- tetragonal AgGaSe2(101) grown on cubic GaN(110): ML-r2SCAN+rVV10 with HSE06 band edges valence-band edge of AgGaSe2 above that of GaN 1.1 eV
- P2/c NiWO4(010) on F-43m InP(110), fit 2: ML-r2SCAN+rVV10 with HSE06 band edges valence-band edge of NiWO4 above that of InP -2.0 eV
- zinc-blende ZnTe(110) grown on cubic ZnSe(110): ML-r2SCAN+rVV10 with HSE06 band edges valence-band edge of ZnTe above that of ZnSe 0.8 eV
- trigonal La2O3(0001) grown on rhombohedral GeSb2Te4(0001): ML-r2SCAN+rVV10 with HSE06 band edges valence-band edge of La2O3 above that of GeSb2Te4 -1.8 eV
- triclinic Te3SeO8(001) grown on orthorhombic SrZrO3(010): ML-r2SCAN+rVV10 with HSE06 band edges valence-band edge of Te3SeO8 above that of SrZrO3 0.0 eV
- I-42d CuAlSe2(110) on R-3m RbTbS2(0001): ML-r2SCAN+rVV10 with HSE06 band edges (remark: 4f levels left out) valence-band edge of CuAlSe2 above that of RbTbS2 -1.7 eV
- cubic NaF(100) grown on rhombohedral Bi2Te2Se(0001): ML-r2SCAN+rVV10 with HSE06 band edges valence-band edge of NaF above that of Bi2Te2Se -3.2 eV
- trigonal CaMg2Bi2(0001) grown on orthorhombic AlGaN2(100) [wurtzite (11-20)]: ML-r2SCAN+rVV10 with HSE06 band edges valence-band edge of CaMg2Bi2 above that of AlGaN2 2.6 eV